These calculated values have been blurred a little, so none is exact

Within approximate HSE06, N on O's site next to interstitial F in monoclinic HfO2 (remark: N_O–F_i(+2) can rearrange into a lower defect; the host may rearrange around N_O–F_i(+2); N_O–F_i(0) can rearrange into a lower defect; N_O–F_i can rearrange into a lower defect) is found to have a ε(+2/0) above the valence band maximum of 2.22 eV.

S at a site normally held by N with the V_Al defect as its nearest neighbour in wurtzite AlN was studied in approximate HSE06 (remark: S_N–v_Al can rearrange into a lower defect), where its 0/-1 level, VBM-referenced equals 2.05 eV.